Machine-learning estimates, not calculations

tetragonal BaS3(001)/orthorhombic Ag2BaSnS4(001) interface
functional: ML-predicted r2SCAN+rVV10
work of separation: 0.7 J/m²